Estimated by a model fitted to DFT

According to ML-predicted r²SCAN+rVV10, Pt (111) on a B-terminated HfB₂ (0001) substrate (remark: this method has passed no lab check, and failed one on pairs that react) has a work of separation of 4.52 J/m².

At the ML-predicted r²SCAN+rVV10 level, P21/c Pd7Se2(001) on Pm-3m KMgH3(100) (remark: this method failed a lab check: work of separation) shows a work of separation of 1.37 J/m².

At the ML-predicted r²SCAN+rVV10 level, orthorhombic Y₄C₅ (010) covered by monoclinic HfTe₃ (001) shows a work of separation of 1.58 J/m².

According to ML-predicted r²SCAN+rVV10, hexagonal YCu₅ (0001) covered by bcc Li (111) has a work of separation of 2.3 J/m².